A fitted model's guesses (not first-principles results).

When the Y4InCN6 (01-1) surface [#1] is calculated with ML-r²SCAN, the ionization potential is 3.47 eV.

When the La2ZnGa (100) surface [#225] is calculated with ML-r²SCAN, the E_vac − EF is 3.54 eV.

When Bi and Na on each other's sites in Ra4BiNaO8 [Cmmm] (charge: 0) is calculated with ML-r²SCAN, the formation energy of a pair of neighbouring anti-site defects is 1.61 eV.

When a substitutional scandium impurity at the rubidium site in Rb3BiPa2O9 [#44] is calculated with ML-HSE06 (remark: further charges may be stable), the trap level Et − Ev (0/-) is 2.60 eV.

We ran ML-r²SCAN+rVV10 on the rhombohedral MoS2(0001)/rhombohedral MgPdF6(21-3-2) interface (remark: this method failed a lab check) and found that its work of separation is 0.31 J/m^2.

We ran ML-r²SCAN+rVV10 on monolayer PbI2 on AuIn2(111) and found that its work of adhesion W_adh for rigid separation is 0.25 J/m^2.

We ran ML-r²SCAN+rVV10 with HSE06 band edges on the monoclinic La2Si2O7(011)/tetragonal RbAgO(110) heterojunction and found that its ΔEv (film relative to the substrate) is -1.09 eV.

When the LaTa2W2B4C3 (10-11) surface [#187] is calculated with ML-r²SCAN, the surface energy is 2.55 J/m^2.